Rough figures, taken from calculations and perturbed at random

{"compound": "low quartz (SiO2)", "system": "C incorporated on the Si sublattice complexed with Na at an interstitial site", "method": "approximate HSE06", "remark": "C_Si–Na_i can rearrange into a lower defect", "(+2/+1) defect level above the top of the valence band [eV]": 0.42}
{"compound": "β-Ga2O3", "space_group": "C2/m", "system": "Ca incorporated on the Ga sublattice complexed with F incorporated on the O sublattice", "method": "approximate HSE06", "(+1/0) defect level above the top of the valence band [eV]": 0.16}
{"compound": "4H-SiC", "system": "Be incorporated on the Si sublattice complexed with Sc incorporated on the Si sublattice", "method": "approximate HSE06", "remark": "Be_Si–Sc_Si can rearrange into a lower defect", "(−1/−2) defect level above the top of the valence band [eV]": 1.47}
{"compound": "monoclinic HfO2", "space_group": "P21/c", "system": "Ba on Hf's site next to La on Hf's site", "method": "approximate HSE06", "remark": "the host may rearrange around Ba_Hf–La_Hf(-1)", "(−1/−3) defect level above the top of the valence band [eV]": 1.75}
{"compound": "diamond cubic Si", "space_group": "Fd-3m", "system": "Ga on Si's site next to Ga on Si's site", "method": "approximate HSE06", "acceptor ionization energy (0/−1) [eV]": 0.7}
{"compound": "HfZrO4", "space_group": "Pc", "system": "Al on Hf's site next to Ta on Hf's site, an ordered alloy", "method": "approximate HSE06", "remark": "some electrons of Al_Hf–Ta_Hf(-4) may be the host's own; Al_Hf–Ta_Hf(-4) may not be converged", "(−2/−4) defect level above the top of the valence band [eV]": 5.12}
{"compound": "hexagonal La2O3", "system": "native O interstitial", "method": "approximate HSE06", "(0/−2) defect level above the top of the valence band [eV]": 2}
{"compound": "bixbyite Y2O3", "system": "Hf incorporated on the Y sublattice complexed with Zr incorporated on the Y sublattice", "method": "approximate HSE06", "(+2/+1) defect level above the top of the valence band [eV]": 4.86}
{"compound": "AlN", "system": "O incorporated on the N sublattice complexed with a native N interstitial", "method": "approximate HSE06", "remark": "O_N–N_i(+2) is lower with its parts further apart; the host may rearrange around O_N–N_i(+2); the host may rearrange around O_N–N_i(+1)", "(+2/+1) defect level above the top of the valence band [eV]": 0.69}
{"compound": "wurtzite BeO", "space_group": "P6_3mc", "system": "F incorporated on the O sublattice complexed with H at an interstitial site", "method": "approximate HSE06", "(0/−2) defect level above the top of the valence band [eV]": 8.72}
{"compound": "alpha-Al2O3", "space_group": "R-3c", "system": "C on Al's site next to Si on Al's site", "method": "approximate HSE06", "remark": "C_Al–Si_Al(-2) has rearranged away from the named sites; the host may rearrange around C_Al–Si_Al(-2)", "(−1/−2) defect level above the top of the valence band [eV]": 5.23}
{"compound": "GaAs", "system": "C incorporated on the As sublattice complexed with Cu incorporated on the Ga sublattice", "method": "approximate HSE06", "(−1/−2) defect level above the top of the valence band [eV]": -0.32}
{"compound": "m-ZrO2", "system": "Ca incorporated on the Zr sublattice complexed with H at an interstitial site", "method": "approximate HSE06", "(−1/−3) defect level above the top of the valence band [eV]": 4.45}
{"compound": "bixbyite In2O3", "system": "F incorporated on the O sublattice complexed with Mg incorporated on the In sublattice", "method": "approximate HSE06", "(+1/0) defect level above the top of the valence band [eV]": 0.74}
{"compound": "h-BN", "space_group": "P6_3/mmc", "system": "Be incorporated on the B sublattice complexed with a missing N atom", "method": "approximate HSE06", "acceptor ionization energy (0/−1) [eV]": 4.3}
{"compound": "GaN", "system": "C incorporated on the Ga sublattice complexed with a missing Ga atom", "method": "approximate HSE06", "(+2/+1) defect level above the top of the valence band [eV]": 0.91}
{"compound": "cubic CaF2", "system": "O incorporated on the F sublattice complexed with H at an interstitial site", "method": "approximate HSE06", "(+1/0) defect level above the top of the valence band [eV]": 1.38}
{"compound": "zinc-blende SiGe", "system": "B incorporated on the Si sublattice complexed with a missing Ge atom, compositionally ordered alloy", "method": "approximate HSE06", "remark": "B_Si–v_Ge(0) can rearrange into a lower defect; B_Si–v_Ge(-1) can rearrange into a lower defect", "acceptor ionization energy (0/−1) [eV]": -0.19}
{"compound": "ZnSe", "system": "selenium divacancy", "method": "approximate HSE06", "(+4/+2) defect level above the top of the valence band [eV]": 0.37}